At the ML-r²SCAN+U level, monoclinic NiLi4TeO6 (No. 15) shows a distance to the next conduction band of its spin of 0.7 eV.
According to ML-r²SCAN+U, tetragonal FeBiS4 (No. 109) has a distance to the next conduction band of its spin of 0.1 eV.